# Values estimated by a neural network for known or invented materials (not simulated directly)

When strontium indium silicide (Sr3In2Si4) (space group C2/m) is calculated with ML-DFT (r2SCAN), the Drude plasma energy ħΩ_p is 1.7 eV.
When Ir3Co8Ru intermetallic (space group R3m) is calculated with ML-DFT (r2SCAN), the Drude plasma energy ħΩ_p is 4.4 eV.
We ran ML-DFT (r2SCAN) on Ca8Rh2Ga intermetallic (space group Cm) and found that its Drude plasma energy ħΩ_p is 2.1 eV.
When cobalt iron iridium sulfide (CoFeIrS4) (space group Imma) is calculated with ML-DFT (r2SCAN), the Drude plasma energy ħΩ_p is 1.2 eV.
We ran ML-r2SCAN+rVV10 on ordered CrSe1.5Te0.5 (space group P-6m2) and found that its Drude plasma energy ħΩ_p is 1.8 eV.
When FeNi2IrAl4 (space group R-3m) is calculated with ML-DFT (r2SCAN), the Drude plasma energy ħΩ_p is 3.8 eV.
We ran ML-DFT (r2SCAN) on sodium ytterbium tantalum oxide (Na3YbTa4O12) (space group Pm) and found that its Drude plasma energy ħΩ_p is 1.8 eV.
When Na4Rh3Zn intermetallic (space group Pmm2) is calculated with ML-DFT (r2SCAN), the Drude plasma energy ħΩ_p is 3.6 eV.